Estimates, from a fitted model

ML-estimated atomic volume [Å³]
Gd₂FeBiO₆ | 13.51
Li₄VI₆ | 29.0
Hg₂Sb₃Br | 30.0
Hg₅Co₂ | 18.69
TiB₂H₈F₅ | 9.47
Nb9Ni2B8Ru18 | 12.71
Cd₂Al₂O₅ | 11.57
Nd₄ReC₃N₂Cl₄ | 20.1